Estimates, from a fitted model

For each compound: ML-estimated microhardness [GPa]; ML-estimated formation enthalpy [eV/atom]; ML-estimated thermal conductivity [W/(m K)]; ML-estimated Debye temperature θ_D [K]
ZrTiWC₃ | 27 -0.75 18 670
Re₂InC (P6₃/mmc) | 6.7 0.08 23 300
Nb₃P₂ (Pnma) | 11 -0.94 14 460
Co₂BO | 10 -0.81 12 470
Pd₀.₉₉Sn₀.₀₁ (Fm-3m) | 0.64 -0.04 63 270